Surrogate-model predictions

{"compound": "Al6Ge5(10-11) on top of SrY2O4(100)", "method": "ML-predicted r2SCAN+rVV10", "W_sep [J/m^2]": 1.43}